Predictions of a model fitted to DFT (not first-principles results)

Crystal & Symmetry & Functional & Bare plasma frequency ωpl [eV] \\
\hline
Y3AuIn & Pmmn & ML-DFT (r2SCAN) & 2.3 \\
NiIrMn & Imm2 & ML-DFT (r2SCAN) & 3.3 \\